Estimated by a model fitted to DFT

monoclinic HfO2 [P21/c], vacancy of O next to interstitial N
functional: ML-estimated HSE06 hybrid DFT
pairing energy for neutral pair from neutral constituents (energy cost of separating the pair): 3.41 eV